{"compound": "Ba2PCl", "space_group": "R-3m, No. 166", "method": "ML-DFT (r2SCAN)", "electronic permittivity by r2SCAN": 5.0}
{"compound": "RuSe6ICl6", "space_group": "P-1, No. 2", "method": "ML-r2SCAN+U+rVV10 and HSE06", "electronic permittivity": 5.8}
{"compound": "GdGaO3 (gadolinium orthogallate)", "space_group": "Ibca, No. 73", "method": "ML-DFT (r2SCAN)", "electronic permittivity by r2SCAN": 4.1}
{"compound": "Na2PtS2", "space_group": "Cmc21", "method": "ML-DFT (r2SCAN)", "electronic permittivity": 5.8}